film of Ca2In on gallium nitride (0001) / ML-r2SCAN with HSE06 band edges (remark: this method failed a lab check) / n-type Schottky barrier 1.1 eV
Mn15CrO16 (Im-3m) / ML-r2SCAN meta-GGA / E_f -1.9 eV/atom
Zr2Al2InGaGe2 (Ima2, no. 46) / ML-DFT-LDA / bulk modulus B0 110 GPa
CaSiO3 (Aem2) / ML-r2SCAN meta-GGA / optical dielectric constant calculated with r2SCAN 2.7
MgZnSe2 (001) (P-4m2, no. 115) / ML-r2SCAN meta-GGA / ionisation energy 6.2 eV
Ca2P2S6 (P21/c), (102) surface, from the bulk band edges / ML-HSE06 hybrid DFT / ionisation energy 6.7 eV
Ba3S2Se (Cc, no. 9), H interstitial, growth conditions giving the lowest defect formation energy / ML-r2SCAN+rVV10 with HSE06 band edges (remark: further charges may be stable) / formation energy for EF in the middle of the band gap 1.3 eV
NbVMn2Co4 (R-3m) / ML-r2SCAN meta-GGA / resistivity ρ at 300 K 39 μΩ·cm
amorphous Zn67Zr33 oxide / ML-r2SCAN+rVV10 (remark: a learned potential made the glass) / dens. 5.5 g cm⁻³
K2NaLi2CuSe6 (Pmmm, no. 47) / ML-r2SCAN+rVV10 / estimated E_gap 0.3 eV
Al2BiSb (I-42d), Ge on Sb's site, in the growth that favours it most / ML-r2SCAN+rVV10 with HSE06 band edges (remark: further charges may be stable) / formation energy for EF in the middle of the band gap 0.0 eV
amorphous Si74Ba26 oxide / ML-HSE06 hybrid DFT (remark: a learned potential made the glass) / estimated energy gap including band tails 5.4 eV
Ti2VNb2O7(PO4)3 (P2/c, no. 13) / ML-r2SCAN meta-GGA / bulk modulus B0 105 GPa
NbRh3 on Ga2AsP(110) / ML-r2SCAN meta-GGA / interface energy E_int 0.4 J/m^2
SrMg2As2 (0001) (P-3m1, no. 164), from the bulk band edges / ML-r2SCAN+rVV10 / ionisation energy 4.0 eV
junction between AlSb0.6875As0.3125 and In0.5625Al0.4375As0.1875Sb0.8125, coherently strained to (001)-oriented GaSb / ML-HSE06 + SOC (remark: this method failed a lab check) / Ev(AlAs0.3125Sb0.6875) - Ev(In0.5625Al0.4375As0.1875Sb0.8125) -0.4 eV